Surrogate-model predictions for real and hypothetical materials (not calculations)

[ML-r²SCAN] Mg4Rh4Sn (I4/mmm, tetragonal): enthalpy of formation = -0.50 eV/atom
[ML-r²SCAN] interface between Ni3Mo and a-Al2O3, with 2 O/nm² at the interface (remark: a learned potential made the glass; this method failed a lab check): effective work function of the metal on the dielectric = 4.71 eV
[ML-r2SCAN+rVV10] MnSe2Zn (Ima2, orthorhombic), (310) face: ionisation energy = 5.84 eV
[ML-r2SCAN+U] Ba2ZnSO6 (Fm-3m), (110) surface: specific surface energy = 0.68 J m-2